crystalline Mo3WN4–Al2O3 interface / ML-r²SCAN (remark: a learned potential made the glass) / work of separation W_sep without relaxation 1.68 J/m²
amorphous Si0.7Hf0.3Se2 on GaN / ML-r2SCAN with hybrid band edges (remark: a learned potential made the glass; this method failed a lab check) / conduction-edge offset (insulator minus the semiconductor) 1.55 eV
F-43m ZnS(110)/Pm-3m SrZrO3(100) stack, fit 4 / ML-r2SCAN+rVV10 with HSE06 band edges / valence band discontinuity ΔEv (positive if higher in the film) 0.93 eV
MgAg4Co in F-43m / ML-r²SCAN / electrical resistivity at 300 K 14.5 μΩ-cm
Cd4Se3S in P-43m / ML-r²SCAN / κL (avg., isotopically pure, 300 K, r2SCAN-BTE) 6.8 W/mK
CuVO2 in P63/mmc / ML-r²SCAN / G-modulus 65 GPa
bilayer La2I5 / ML-r2SCAN+rVV10 (remark: this method failed a lab check) / separation work 0.222 J/m²
LaYLi17 in R3m / ML-r²SCAN / predicted bandgap 0.00 eV
HfO3(101) surface in P2_1/m, from the bulk band edges / ML-r2SCAN+rVV10 / ionization potential 7.06 eV
Sr2GeS4 in Pmmm, at 300 K / ML-r2SCAN+rVV10 / kL (no isotope scattering) 1.71 W/mK
La0.7Al0.3O1.5/InGaP2 gate stack / ML-r2SCAN with hybrid band edges (remark: a learned potential made the glass; this method failed a lab check) / conduction-edge offset (insulator minus the semiconductor) 2.04 eV
ScMn–ZrO2 interface / ML-r²SCAN (remark: a learned potential made the glass) / work of separation W_sep without relaxation 4.18 J/m²
Fr2Ca2O3 in P2_1/c / ML-r²SCAN / mh* 6.7 m_e
glassy 80.8ZrO2·15.5SiO2·3.6Ga2O3 / ML-r2SCAN with HSE06's shift (remark: a learned potential made the glass; this method failed a lab check) / predicted optical gap E_opt from Tauc extrapolation 5.22 eV
glassy Ge45Sb13Te24Se18 / ML-r2SCAN+rVV10 (remark: a learned potential made the glass) / energy of formation 0.02 eV atom⁻¹
Ag (elemental silver) in Fd-3m, isolated Sc impurity / ML-r²SCAN / solution energy referenced to the solute's elemental chemical potential -0.43 eV
Mg2Cu on GaN(0001) / ML-r²SCAN / specific interface energy γi 0.75 J/m²
Bi6Sb2AsP4N3 in Imm2, phosphorus–bismuth anti-site defect pair, charge: 0 / ML-r²SCAN / energy cost of swapping two nearby atoms 0.40 eV
LaY0.5Al0.5O3/Ba0.5Pb0.5Hf0.5Ti0.5O3 heterojunction grown on Sr0.5Pb0.5Hf0.75Sn0.25O3(001) / an ML model of a dielectric-dependent hybrid + spin-orbit coupling (remark: this method failed a lab check) / valence band discontinuity ΔEv (positive if higher in the first layer) -0.54 eV
RbY(SeO3)F2(100) surface in P1, from the bulk band edges / ML-HSE / ionization potential 7.41 eV
amorphous SiO2/HfO2 interface modified by an oxide layer of 75 at.% Al and 25 at.% Mg on a cation basis / ML-r²SCAN (remark: a learned potential made the glass; this method failed a lab check; the HfO2 is largely crystalline) / ΔVt 0.013 V
Ba0.6Er0.4O1.2/InGaAs2 gate stack / ML-r2SCAN with hybrid band edges (remark: a learned potential made the glass; this method failed a lab check; 4f levels left out) / conduction-edge offset (insulator minus the semiconductor) 2.10 eV
CaBe4CN2 in Pca2_1 / ML-HSE / clamped-ion dielectric permittivity ε(∞) 5.50
ZnBiHf(001) surface in Pnma / ML-r²SCAN / meta-GGA (r2SCAN) adsorption energy for *O -1.58 eV
TbPt2Si2 in I4/mmm / ML-r²SCAN (remark: 4f levels left out) / predicted bandgap 0.00 eV
amorphous La50Te40Y10 oxynitride with 28% N / an ML model of a learned potential / mass density (ρ) 5.46 g cm⁻³
glassy 87SiO2·13Sc2O3 / an ML model of a learned potential / mass density (ρ) 2.44 g cm⁻³
Re(0001)–1L-GeS interface / ML-r2SCAN+rVV10 / ideal work of separation (unrelaxed) 2.74 J/m²
Sc on top of 6H-SiC(0001) / ML-r2SCAN with HSE06 band edges (remark: this method failed a lab check) / Ec − EF at the interface 1.10 eV
MgBe2SbAs in P1 / ML-r²SCAN (remark: without LO-TO splitting) / highest-frequency Γ mode without LO–TO splitting 490 1/cm
Ge8Se7S in P-1, N_S / ML-HSE (remark: further charges may be stable) / charge-state transition level (0/-) referenced to the VBM 0.14 eV
amorphous Ge36Si7Se57 / ML-r2SCAN+D3 (remark: a learned potential made the glass) / ΔEf -0.21 eV atom⁻¹